Estimates, from a fitted model

ML-estimated ε_∞:
Bi2GeSe4 | 24.0
Mo3WSe10 | 11.2
LiTaTiAl4O11 | 3.66
In1.8Al0.2Te3 | 8.5
Eu2ZnSe4 | 7.9
Ge3(LuO3)4 | 3.32
Fe2S3 | 12.2
Ba2Cu(ClO)2 | 4.36
CeRuO4 | 10.0
Sc5Br8 | 5.9
TmAsS3 (space group Pnma) | 7.3
Cs3Ta1.9Nb0.1Te11 | 8.4
Lu5AlS9 | 5.8
RbH3Sn2Se2O10 | 3.04
CoPd3O6 | 11.1
Sn0.9V0.1S2 | 7.4
Al0.35Fe1.7Co0.71O4 | 5.4
DyLuO3 | 3.88
Al0.9In0.1N | 4.34
Tl2ZnSe4Sn | 8.7
Mg3GeSe4 | 9.1
Fe0.42Ti1.9Si0.1S4 | 13.7
Pb3CuNb2O9 | 6.0
Mg3MnO5 | 3.87